Estimated by a model fitted to DFT

Q: What does surrogate r²SCAN+rVV10 give for RuAl(110) on CoO-ended PtCoO2(01−11) (delafossite structure) (remark: this method has passed no lab check, and failed one on pairs that react)?
A: The work of separation is 2.87 J m-2.

Task: estimate the surrogate r²SCAN+rVV10 result for the FeB-type TiSi(001)–RuAl(110) interface (remark: this method has passed no lab check, and failed one on pairs that react).
Answer: work of separation 3.8 J m-2

Q: What does surrogate r²SCAN+rVV10 give for P-6m2 WC(10-10) on P63mc CdS(10-10) (remark: this method failed a lab check: work of separation)?
A: The work of separation is 1.09 J m-2.

Task: estimate the surrogate r²SCAN+rVV10 result for tetragonal CuAl2(101) grown on tetragonal Nb3Si2(110).
Answer: work of separation 3.76 J m-2